Machine-learning estimates, not calculations

Al2O3 (C2/m), As migration by the vacancy mechanism, θ-phase, on Al's site, paired with a vacancy of Al, charge -1
functional: ML-HSE06 hybrid DFT
migration barrier: 3.46 eV

2H-tungsten(IV) selenide (P6₃/mmc), silicon–rhenium defect pair (SiW–ReW)
functional: ML-estimated HSE06 hybrid DFT
binding energy Eb for neutral pair from neutral constituents (positive if bound): 1.02 eV

ZnS (F-43m), Ti migration by the vacancy mechanism, zinc-blende, on Zn's site, paired with a vacancy of Zn, charge 0
functional: ML-HSE06 hybrid DFT
migration barrier: 1.54 eV

monoclinic hafnium(IV) oxide, calcium–calcium defect pair (CaHf–CaHf)
functional: ML-predicted HSE06 hybrid DFT
binding energy Eb for neutral pair from neutral constituents (positive if bound): 0.58 eV

4H-carborundum (P6₃mc), tin–carbon defect pair (SnC–CSi)
functional: estimated HSE06 hybrid DFT
binding energy Eb for (C_Si-Sn_C) (q = +1) from C_Si (q = 0) + Sn_C (q = +1) (positive if bound): 2.18 eV

zinc monoxide, vacancy–nickel defect pair (VO–NiZn)
functional: ML-HSE06 hybrid DFT
binding energy Eb for neutral pair from neutral constituents (positive if bound): 0.1 eV

aluminium arsenide, chromium–beryllium defect pair (Crᵢ–Be_Al)
functional: surrogate HSE06 hybrid DFT
binding energy Eb for (Be_Al-Crᵢ) (q = +1) from Be_Al (q = -1) + Crᵢ (q = +2) (positive if bound): 1.11 eV

MgO (Fm-3m), Li on Mg's site next to S on O's site
functional: surrogate HSE06 hybrid DFT
binding energy Eb for (Li_Mg-S_O) (q = +1) from Li_Mg (q = -1) + S_O (q = +2) (positive if bound): 1.76 eV